Machine-learning estimates, not calculations

Crystal; Symmetry; System; Theory; Remark; Result
wurtzite ZnO; -; B_Zn-In_Zn complex; ML-estimated HSE06; -; binding energy for all-neutral constituents -0.36 eV
zinc-blende ZnSe; -; Y_Zn–V_Zn pair in charge state -1; ML-estimated r2SCAN; -; diffusion barrier 1.62 eV
beta-Si3N4; -; I_N-H_i complex; estimated HSE06; shallow levels aren't counted; transition level above valence band (+3/+1) 1.59 eV
4H-SiC; -; single Cl atom replacing Si and one In atom in place of a host Si atom side by side; ML-predicted HSE06; shallow levels aren't counted; thermodynamic charge transition level (+1/0) from the valence band 1.64 eV
wurtzite GaN; -; F at an interstitial site next to substitutional Ti on the Ga site; surrogate HSE06; -; binding energy (positive if they attract) (Ti_Ga(+1) + F_i(0) → Ti_Ga–F_i(+1)) 0.54 eV
CaF2; Fm-3m; Ge-on-Ca substitution in the first coordination shell of Mn on the Ca sublattice; surrogate HSE06; shallow levels aren't counted; ε(+3/+2) referenced to the valence band edge 2.66 eV
alpha-Al2O3; -; Sb at a site normally held by Al next to Sb occupying one Al site; ML-HSE06; -; binding energy (positive if they attract) (Sb_Al(0) + Sb_Al(+2) → Sb_Al–Sb_Al(+2)) 0.49 eV
ZrO2; -; diffusing Ni interstitials with charge 0, tetragonal; estimated r2SCAN; -; migration barrier 1.43 eV
Y2O3; Ia-3; Ge migration by the interstitial mechanism, bixbyite, charge +2; estimated r2SCAN; -; energy barrier for diffusion (excluding formation) 1.45 eV
zircon, ZrSiO4; -; nearest-neighbor pair of a N atom at an interstitial site and Mn at a Si site; surrogate HSE06; shallow levels aren't counted; 0/-1 ionization level above the VBM 3.13 eV
litharge-type SnO; -; Mg on the Sn sublattice next to the Ge-on-Sn substitution; ML-estimated HSE06; shallow levels aren't counted; transition level above valence band (0/-2) 0.5 eV
BN; F-43m; Ag_B-Mn_B complex; ML-predicted HSE06; -; binding energy for Ag_B(0) + Mn_B(+2) → Ag_B–Mn_B(+2) 1.12 eV
quartz-type GeO2; -; S_O-Ni_i complex; ML-HSE06; -; Fermi-level-dependent binding energy at mid-gap 0.37 eV
zinc-blende InP; -; Mn on In's site next to a vacancy of In; ML-predicted HSE06; shallow levels aren't counted; transition level above valence band (0/-1) 0.42 eV
2H-AlN; -; Ga on Al's site next to Ta on Al's site; surrogate HSE06; -; binding energy (positive if they attract) (Ga_Al(0) + Ta_Al(+1) → Ga_Al–Ta_Al(+1)) 0.03 eV
zinc-blende GaSb; -; -2 state of Hf on Ga moving with a neighbouring V_Ga; ML-HSE06; -; migration enthalpy 1.99 eV
zinc-blende ZnS; -; C on Zn's site next to Ca on Zn's site; ML-HSE06; -; energy gain upon C_Zn(+2) + Ca_Zn(0) → C_Zn–Ca_Zn(+2) 0.45 eV
ferroelectric orthorhombic HfO2; -; substitutional Se on the O sublattice beside P in place of one Hf atom; surrogate HSE06; -; pair binding energy at total charge +3 1.39 eV
orthorhombic Si2N2O; -; interstitial Be beside a Li atom occupying a Si site; ML-predicted HSE06; -; reaction energy gain for Li_Si(-3) + Be_i(+2) → Li_Si–Be_i(-1) 4.76 eV
rutile SnO2; P42/mnm; substitutional Hf on the Sn sublattice beside a Ge atom occupying a Sn site; ML-predicted HSE06; -; fixed-charge binding energy for Ge_Sn(0) + Hf_Sn(0) → Ge_Sn–Hf_Sn(0) 0.06 eV
rutile TiO2; -; Cl_O substitution next to Lu substituting for Ti; surrogate HSE06; shallow levels aren't counted; transition level below conduction band (+2/0) 2.88 eV
monoclinic Ga2O3; -; Li at a site normally held by Ga with Cl substituting for O as its nearest neighbour; estimated HSE06; shallow levels aren't counted; 0/-1 transition level relative to the CBM (downward) 2.85 eV
fluorite-type CoSi2; -; vacancy-mediated Ru_Si (V_Si partner); surrogate r2SCAN; -; migration enthalpy 1.98 eV
silicon; -; nearest-neighbour pair of the Pd_Si substitutional defect and the B-on-Si substitution; ML-estimated HSE06; -; neutral-state association energy 0.8 eV
ceria (CeO2); -; complex of a La atom occupying a Ce site and Zn in place of one Ce atom; ML-estimated HSE06; shallow levels aren't counted; position of the -1/-3 level above the VBM 1.36 eV
crystalline InGaZnO4, with Ga and Zn ordered in rows; -; nearest-neighbor pair of germanium replacing a zinc atom and arsenic in place of one gallium atom; surrogate HSE06; -; binding energy (positive if they attract) (As_Ga(+2) + Ge_Zn(+2) → As_Ga–Ge_Zn(+4)) -1.26 eV
diamond-cubic Ge; -; nearest-neighbour pair of the C_i defect and an interstitial H atom; estimated HSE06; -; binding energy of the complex formed via C_i(0) + H_i(+1) → C_i–H_i(+1) 1.91 eV
zinc-blende CdTe; -; nearest-neighbour pair of one As atom in place of a host Te atom and Ag on the Cd sublattice; surrogate HSE06; shallow levels aren't counted; transition level above valence band (-1/-2) 0.69 eV
rhombohedral LaAlO3; -; Cu on La's site next to Mo on Al's site; surrogate HSE06; shallow levels aren't counted; +3/+2 transition level relative to the CBM (downward) 4.82 eV
hexagonal La2O3; P-3m1; C_La-O_La complex; ML-estimated HSE06; shallow levels aren't counted; transition level for 0/-2 relative to the VBM 3.35 eV
cubic In2O3; -; Cd_In-Co_i pair; estimated HSE06; -; neutral-state association energy 2.59 eV
2H-WS2; -; one W atom in an interstitial position immediately neighbouring one Nb atom in place of a host W atom; ML-estimated HSE06; -; binding energy of the complex formed via Nb_W(-1) + W_i(+2) → Nb_W–W_i(+1) 1.35 eV